These calculated values have been blurred a little, so none is exact

With approximate hybrid DFT (HSE06), we obtain for F on O's site next to a vacancy of Hf in HfO2 in Pca21 (remark: the host may rearrange around F_O–v_Hf(0); F_O–v_Hf can rearrange into a lower defect) a (0/1-) acceptor level above the valence band of 1.88 eV.